At the ML-HSE06+SOC level, the AlSb0.8125As0.1875–InP0.75As0.25 heterointerface grown on InP(001) (remark: this method failed a lab check) shows a VBO (first layer − the second layer) of 0.60 eV. According to ML-HSE06+SOC, the Ge–Ge0.125Si0.875 heterointerface grown on Si0.6875Ge0.3125(001) (remark: this method failed a lab check) has a VBO (first layer − the second layer) of 0.83 eV. According to ML-HSE06+SOC, Al0.25Ga0.75N/Mg0.125Cd0.0625Zn0.8125O on In0.3125Ga0.6875N(0001) (remark: this method failed a lab check) has a VBO (first layer − the second layer) of 0.02 eV. At the ML-HSE06+SOC level, the Ga0.0625Al0.9375Sb–MgTe0.1875Se0.8125 heterointerface grown on InP(110) (remark: this method failed a lab check) shows a VBO (first layer − the second layer) of 2.04 eV.